Ag2CuPtO4 in #10 by ML-r2SCAN => effective hole mass 1.89 mₑ
CaY2HfSe6 in #15 by ML-r2SCAN and r2SCAN+rVV10 => static εr 16.2
W2Ge2C (0001) surface in #166 by ML-r2SCAN => work function 5.46 eV
amorphous C63B21Sr16 oxide by ML-r2SCAN+rVV10 (remark: a learned potential made the glass) => density 3.13 g/cm3
amorphous tungsten-magnesium-titanium-silicon (69 at.% W, 12 at.% Mg, 6 at.% Ti and 13 at.% Si) by ML-r2SCAN (remark: a learned potential made the glass) => density 14.00 g/cm3
Gd2BiO2(001) contact on Ba3In2O6(001) by ML-r2SCAN+rVV10 with HSE06 band edges (remark: this method failed a lab check; 4f levels left out) => ΦBn -0.51 eV
Zr2Ag on Ge(111) by ML-r2SCAN => interfacial energy -1.17 J m-2
NaScO2(0001)/TlInS2(0001) heterostructure by ML-r2SCAN+rVV10 with HSE06 band edges => VBO (NaScO2 − TlInS2) -1.85 eV
KAcSnS4 in P21/m by ML-HSE06 => estimated VBM–CBM gap 3.11 eV
a-Nd0.7Zn0.3O1.16N0.13 deposited on GaN by ML-r2SCAN with hybrid band edges (remark: a learned potential made the glass; this method failed a lab check; 4f levels left out) => conduction band offset (Nd0.7Zn0.3O1.16N0.13 relative to GaN) 0.88 eV
In0.4375Al0.5625As/ZnSe0.8125Te0.1875 on In0.8125Al0.1875P(001) by ML-HSE06 + spin-orbit coupling (remark: this method failed a lab check) => VBO (In0.4375Al0.5625As − ZnSe0.8125Te0.1875) 0.33 eV
VMg2 in #63 by ML-r2SCAN => E_f 0.10 eV atom⁻¹
Ca3Ga6As7P in #6 by ML-r2SCAN => κL (avg., isotopically pure, 300 K, r2SCAN-BTE) 2.57 W/mK
MnPd3O8 in #166 by ML-r2SCAN+rVV10 and HSE06 => static εr 11.4
Si3Ge(112) [diamond structure (110)]/TlBiS2(0001) stack by ML-r2SCAN+rVV10 (remark: this method failed a lab check) => W_sep 0.57 J m-2
LiCr2Se4 in Fd-3m by ML-r2SCAN (remark: without LO-TO splitting) => maximum zone-center phonon frequency (no LO-TO splitting) 323 1/cm